Machine-learning estimates, not calculations

{"compound": "trigonal Zr5Te6 (11-20)/orthorhombic YAlO3 (001) junction", "method": "ML-predicted r2SCAN+rVV10", "remark": "this method failed a lab check: work of separation", "work of separation [J/m²]": 1.22}
{"compound": "Fd-3m Pd13Te3(111) on P63/mmc Ta2AlC(0001)", "method": "ML-predicted r2SCAN+rVV10", "work of separation [J/m²]": 4.6}
{"compound": "I41/amd YSi2(001) on Fm-3m Fe3Si(111)", "method": "ML-predicted r2SCAN+rVV10", "work of separation [J/m²]": 3.28}
{"compound": "cubic HoTl (110)/rhombohedral RbNdSe2 (10-14) junction", "method": "ML-predicted r2SCAN+rVV10", "remark": "this method failed a lab check: work of separation", "work of separation [J/m²]": 0.88}
{"compound": "Fddd TiGe2(111) on P63/mmc V2AlC(0001)", "method": "ML-predicted r2SCAN+rVV10", "work of separation [J/m²]": 4.02}
{"compound": "Pm-3m BaMoO3(100) on Fm-3m GeTe(100)", "method": "ML-predicted r2SCAN+rVV10", "remark": "this method failed a lab check: work of separation", "work of separation [J/m²]": 1.13}
{"compound": "rhombohedral KErTe2 (10-11)/rock-salt LiI (100) junction", "method": "ML-predicted r2SCAN+rVV10", "work of separation [J/m²]": 0.28}
{"compound": "hexagonal MoC (10-10)/hexagonal Ho (10-10) junction", "method": "ML-predicted r2SCAN+rVV10", "work of separation [J/m²]": 4.37}
{"compound": "body-centered tetragonal In (001)/wurtzite-stannite Cu2MgSiSe4 (010) junction", "method": "ML-predicted r2SCAN+rVV10", "remark": "this method failed a lab check: work of separation", "work of separation [J/m²]": 0.45}
{"compound": "bcc W (100)/cubic CoSi2 (111) junction", "method": "ML-predicted r2SCAN+rVV10", "work of separation [J/m²]": 4.95}
{"compound": "P63/mmc Hf(0001) on Fd-3m ZrMo2(100)", "method": "ML-predicted r2SCAN+rVV10", "work of separation [J/m²]": 4.21}
{"compound": "Fm-3m HfB12(100) on P4132 Ta3Al2C(100)", "method": "ML-predicted r2SCAN+rVV10", "work of separation [J/m²]": 5.13}
{"compound": "tetragonal MnIr (112)/orthorhombic BaCO3 (001) junction", "method": "ML-predicted r2SCAN+rVV10", "remark": "this method failed a lab check: work of separation", "work of separation [J/m²]": 0.85}
{"compound": "cubic CrN (100)/orthorhombic CaH2 (001) junction", "method": "ML-predicted r2SCAN+rVV10", "work of separation [J/m²]": 1.25}
{"compound": "tetragonal Nb5Si3 (100)/orthorhombic VB (111) junction", "method": "ML-predicted r2SCAN+rVV10", "work of separation [J/m²]": 4.46}
{"compound": "tetragonal YB4 (001)/antiperovskite Na3OCl (100) junction", "method": "ML-predicted r2SCAN+rVV10", "remark": "this method failed a lab check: work of separation", "work of separation [J/m²]": 3.14}
{"compound": "WC-type ZrTe (10-10)/tetragonal AlInP2 (100) [zincblende (110)] junction", "method": "ML-predicted r2SCAN+rVV10", "remark": "this method failed a lab check: work of separation", "work of separation [J/m²]": 0.64}
{"compound": "cubic Lu2O3 (100)/cubic SrO (100) junction", "method": "ML-predicted r2SCAN+rVV10", "work of separation [J/m²]": 1.2}
{"compound": "rhombohedral ScCl3 (0001)/tetragonal ZrO2 (101) junction", "method": "ML-predicted r2SCAN+rVV10", "work of separation [J/m²]": 0.32}
{"compound": "α-Pt2Si (101)/monoclinic CoGe (001) junction", "method": "ML-predicted r2SCAN+rVV10", "work of separation [J/m²]": 3.19}
{"compound": "rock-salt NdS (100)/β-BaCu4S3 (010) junction", "method": "ML-predicted r2SCAN+rVV10", "remark": "this method failed a lab check: work of separation", "work of separation [J/m²]": 0.84}
{"compound": "interface between Sb (0001) and C49-structured TiSi2 (001)", "method": "ML-predicted r2SCAN+rVV10", "remark": "this method has passed no lab check, and failed one on pairs that react", "work of separation [J/m²]": 0.85}
{"compound": "cubic Ir (111)/orthorhombic Te2SO7 (110) junction", "method": "ML-predicted r2SCAN+rVV10", "remark": "this method failed a lab check: work of separation", "work of separation [J/m²]": 1.15}
{"compound": "tetragonal Ba2ZnN2 (110)/cubic CdS (110) junction", "method": "ML-predicted r2SCAN+rVV10", "work of separation [J/m²]": 0.9}
{"compound": "fluorite-type PtIn2 (111)/cubic Nb3Sn (111) junction", "method": "ML-predicted r2SCAN+rVV10", "work of separation [J/m²]": 2.78}
{"compound": "cubic CdF2 (111)/rhombohedral KNdS2 (0001) junction", "method": "ML-predicted r2SCAN+rVV10", "work of separation [J/m²]": 0.38}
{"compound": "orthorhombic BaPd (010)/TiO2 (100) (P42/mnm) junction", "method": "ML-predicted r2SCAN+rVV10", "remark": "this method failed a lab check: work of separation", "work of separation [J/m²]": 1.22}
{"compound": "D03 Fe3Al (100)/cubic Mg2Sn (111) junction", "method": "ML-predicted r2SCAN+rVV10", "remark": "this method failed a lab check: work of separation", "work of separation [J/m²]": 1.79}
{"compound": "pyrite-type CuS2 (100)/Heusler Co2FeSi (100) junction", "method": "ML-predicted r2SCAN+rVV10", "work of separation [J/m²]": 2.5}
{"compound": "tetragonal NbTe4 (100)/monoclinic Ta2Se3 (10-1) junction", "method": "ML-predicted r2SCAN+rVV10", "work of separation [J/m²]": 0.35}
{"compound": "Fm-3m YB12(110) on F-43m ZnTe(110)", "method": "ML-predicted r2SCAN+rVV10", "remark": "this method failed a lab check: work of separation", "work of separation [J/m²]": 1.21}
{"compound": "antiperovskite Ti3AlN (100)/tetragonal Hf3Te2 (001) junction", "method": "ML-predicted r2SCAN+rVV10", "work of separation [J/m²]": 0.98}